Surrogate-model predictions for materials that may not exist (not first-principles results).

Calculations on S<sub>i</sub> in GeO<sub>6</sub>Sr<sub>2</sub>Zr (I4/m, tetragonal) with an ML model of the study of a defect (r²SCAN, against HSE06's band edges) (remark: further charges may be stable) yield a defect's formation energy in mid-gap, under the growth that favours it of 6.1 eV.
Calculations on Ni<sub>5</sub>TeTi (P4/mmm, tetragonal) with ML-r²SCAN yield a shear modulus of 52 GPa.
With ML-r²SCAN, we obtain for NaPt<sub>4</sub>S<sub>8</sub> (R-3m, rhombohedral) an estimated band gap of 0.0 eV.
Calculations on RuSe (R-3m, rhombohedral) with ML-r²SCAN+D4 yield a shear modulus of 30 GPa.
Calculations on In0.5Al0.5P/Zn0.125Mg0.875S on AlP(001) with ML-HSE06 with spin–orbit coupling (remark: this method failed a lab check) yield a hole barrier from the first layer into the second of 1.8 eV.
With ML-r²SCAN with HSE06's shift, we obtain for W<sub>22</sub>Sb<sub>22</sub>Se<sub>12</sub>S<sub>44</sub> glass (remark: a learned potential made the glass; this method failed a lab check) an estimated Tauc gap of 1.5 eV.
With ML-r²SCAN+rVV10 with HSE06 band edges, we obtain for WSi<sub>2</sub>N<sub>4</sub> monolayer contacted by Ni(111) (remark: this method failed a lab check) an electron barrier of 0.8 eV.
Calculations on a film of Mo<sub>3</sub>Si on AlGaSb<sub>2</sub>(001) with ML-r²SCAN yield an interface energy of 1.5 J/m².
Calculations on a GaAs<sub>0.625</sub>P<sub>0.125</sub>Sb<sub>0.25</sub>/In<sub>0.8125</sub>Ga<sub>0.1875</sub>As<sub>0.8125</sub>Sb<sub>0.1875</sub> heterostructure, coherently strained to (001)-oriented InAs with ML-HSE06 with spin–orbit coupling (remark: this method failed a lab check) yield a hole barrier from the first layer into the second of 0.2 eV.
With ML-HSE06 with spin–orbit coupling, we obtain for an AlAs<sub>1−x</sub>P<sub>x</sub> (x = 0.125)/GaAs<sub>1−x</sub>Sb<sub>x</sub> (x = 0.0625) heterostructure, coherently strained to (001)-oriented GaP<sub>0.75</sub>Sb<sub>0.25</sub> (remark: this method failed a lab check) an electron barrier from the first layer into the second of 0.0 eV.
Calculations on the P6<sub>3</sub>/mmc Ti<sub>3</sub>Al(10-10)/R-3m Bi<sub>2</sub>Te<sub>2</sub>Se(0001) interface, coincidence cell 2 with ML-r²SCAN+rVV10 with HSE06 band edges (remark: this method failed a lab check) yield an electron barrier of -0.6 eV.
With ML-r²SCAN+rVV10, we obtain for Ta(110) on Ta2O5(110) (B-type pentoxide structure) (remark: this method failed a lab check) a work of separation of 2.1 J/m².
Calculations on InS2Si4As (I-4) (temperature: 300) with ML-r²SCAN yield a mean lattice thermal conductivity with one isotope of each element at 300 K by the Boltzmann equation in r2SCAN of 10 W/(m K).
Calculations on Ba<sub>2</sub>CuH<sub>5</sub>(010) (Ama2, orthorhombic) with ML-r²SCAN yield a surface energy of 0.4 J/m².
With ML-DD-RSH-CAM, we obtain for Vac<sub>N</sub> in LaMg<sub>2</sub>N<sub>4</sub>Ta (I-42m, tetragonal) (remark: further charges may be stable) a transition level above valence band (0/-1) of 3.6 eV.
With ML-HSE, we obtain for CsSrGaSnTe4 (P21/c) an estimated band gap of 1.8 eV.
With ML-HSE06 with spin–orbit coupling, we obtain for In0.8125Ga0.1875As/GaAs0.25Sb0.75 on Zn0.9375Cd0.0625Se(001) (remark: this method failed a lab check) an electron barrier from the first layer into the second of 0.8 eV.
With ML-r²SCAN, we obtain for hafnium in palladium at 400 K a free energy of segregation to grain boundaries of -0.1 eV.
Calculations on NaAuGe3 (I4mm) with ML-r²SCAN yield an energy of formation of -0.1 eV per atom.
Calculations on the (001) surface of Hf4Zn5 (I4/mmm) with ML-r²SCAN yield a work function of 4.0 eV.
With ML-r²SCAN, we obtain for 81.9TiO<sub>2</sub>·6.4B<sub>2</sub>O<sub>3</sub>·11.7ZrO<sub>2</sub> glass (remark: a learned potential made the glass) a static dielectric constant of 26.
With ML-r²SCAN, we obtain for Ge<sub>4</sub>MgO<sub>12</sub>Tb<sub>2</sub>(111) (P-1, triclinic) (from the bulk band edges) (remark: 4f levels left out) an ionization potential of 7.6 eV.
Calculations on C<sub>14</sub>H<sub>12</sub>F<sub>2</sub>N<sub>4</sub>O<sub>4</sub>(11-1) (Cc, monoclinic) with ML-r²SCAN+rVV10 yield an ionization potential of 6.0 eV.
Calculations on AgNbO<sub>6</sub>SrTi(001) (Immm, orthorhombic) with ML-r²SCAN yield a surface energy of 1.0 J/m².